Properties predicted by machine learning for real and hypothetical materials (not first-principles results):

VIr on H-terminated diamond(111); ML-r2SCAN with HSE06 band edges (remark: this method failed a lab check); n-type Schottky barrier height 4.4 eV
YCu₂ contact on gallium arsenide (001); ML-r2SCAN with HSE06 band edges (remark: this method failed a lab check); n-type Schottky barrier height 0.3 eV
copper(II) sulfide contact on β-Ga₂O₃(001); ML-r2SCAN with HSE06 band edges (remark: this method failed a lab check); n-type Schottky barrier height 1.2 eV
Ti₃Ga contact on cadmium telluride (001); ML-r2SCAN with HSE06 band edges (remark: this method failed a lab check); n-type Schottky barrier height 0.4 eV
LaPt₅ contact on cadmium sulfide (10-10); ML-r2SCAN with HSE06 band edges (remark: this method failed a lab check); n-type Schottky barrier height 0.2 eV
ZrIr₂ contact on aluminum phosphide (110); ML-r2SCAN with HSE06 band edges (remark: this method failed a lab check); n-type Schottky barrier height 0.6 eV
tantalum digermanide contact on SiGe(001); ML-r2SCAN with HSE06 band edges (remark: this method failed a lab check); n-type Schottky barrier height 0.7 eV
PdSn₄ contact on AlGaN₂(000-1); ML-r2SCAN with HSE06 band edges (remark: this method failed a lab check); n-type Schottky barrier height 2.2 eV
Sr₅Ge₃ contact on germanium(111); ML-r2SCAN with HSE06 band edges (remark: this method failed a lab check); n-type Schottky barrier height 0.6 eV
Nb₃In contact on zinc oxide (0001); ML-r2SCAN with HSE06 band edges (remark: this method failed a lab check); n-type Schottky barrier height -0.6 eV
Sc3Si5 on InGaAs2(110); ML-r2SCAN with HSE06 band edges (remark: this method failed a lab check); n-type Schottky barrier height -0.2 eV
Ru₂Si contact on germanium(001); ML-r2SCAN with HSE06 band edges (remark: this method failed a lab check); n-type Schottky barrier height 0.6 eV
Hf₂Au contact on AlGaN₂(0001); ML-r2SCAN with HSE06 band edges (remark: this method failed a lab check); n-type Schottky barrier height 1.4 eV
Er₃Si₅ contact on 3C-SiC(110); ML-r2SCAN with HSE06 band edges (remark: this method failed a lab check; 4f levels left out); n-type Schottky barrier height 0.5 eV
Zr5Te4 on β-Ga2O3(100); ML-r2SCAN with HSE06 band edges (remark: this method failed a lab check); n-type Schottky barrier height 0.1 eV
ScPt contact on α-Ga₂O₃(11-20); ML-r2SCAN with HSE06 band edges (remark: this method failed a lab check); n-type Schottky barrier height 0.5 eV
Re₃B contact on gallium nitride (10-10); ML-r2SCAN with HSE06 band edges (remark: this method failed a lab check); n-type Schottky barrier height 0.9 eV
CaGe on N-terminated diamond(001); ML-r2SCAN with HSE06 band edges (remark: this method failed a lab check); n-type Schottky barrier height 3.2 eV
Mo₃Ge contact on InAlAs₂(001); ML-r2SCAN with HSE06 band edges (remark: this method failed a lab check); n-type Schottky barrier height 0.6 eV
HfGa₂ contact on InAlAs₂(001); ML-r2SCAN with HSE06 band edges (remark: this method failed a lab check); n-type Schottky barrier height 0.5 eV
lanthanum dicarbide contact on silicon(001); ML-r2SCAN with HSE06 band edges (remark: this method failed a lab check); n-type Schottky barrier height 0.2 eV
Re₂P contact on zinc oxide (000-1); ML-r2SCAN with HSE06 band edges (remark: this method failed a lab check); n-type Schottky barrier height 0.3 eV
palladium hydride contact on H-terminated diamond(110); ML-r2SCAN with HSE06 band edges (remark: this method failed a lab check); n-type Schottky barrier height 4.9 eV
Ni₂In contact on indium arsenide (110); ML-r2SCAN with HSE06 band edges (remark: this method failed a lab check); n-type Schottky barrier height -0.4 eV
titanium diantimonide contact on gallium arsenide (001); ML-r2SCAN with HSE06 band edges (remark: this method failed a lab check); n-type Schottky barrier height 0.6 eV
YAu contact on β-Ga₂O₃(001); ML-r2SCAN with HSE06 band edges (remark: this method failed a lab check); n-type Schottky barrier height -0.1 eV
osmium dioxide contact on InAlP₂(001); ML-r2SCAN with HSE06 band edges (remark: this method failed a lab check); n-type Schottky barrier height 1.4 eV
Ta5Si3 on AlGaN2(10-10); ML-r2SCAN with HSE06 band edges (remark: this method failed a lab check); n-type Schottky barrier height 1.7 eV
niobium monoboride contact on germanium(110); ML-r2SCAN with HSE06 band edges (remark: this method failed a lab check); n-type Schottky barrier height 0.5 eV
cobalt aluminide contact on Ga₂AsSb(110); ML-r2SCAN with HSE06 band edges (remark: this method failed a lab check); n-type Schottky barrier height 0.1 eV
Zr₅Si₃ contact on 6H-SiC(000-1); ML-r2SCAN with HSE06 band edges (remark: this method failed a lab check); n-type Schottky barrier height 0.9 eV
YZn₃ contact on CdZnTe₂(110); ML-r2SCAN with HSE06 band edges (remark: this method failed a lab check); n-type Schottky barrier height 0.4 eV